At the ML-r2SCAN+rVV10, averaged at 300 K, over all directions level, AlSbTeZn in Pmn21, orthorhombic shows a mean hole mass of 0.41 mₑ.
At the ML-r²SCAN level, LiNiO3Pa in P21/m, monoclinic shows a hole mass of 5.8 m_e.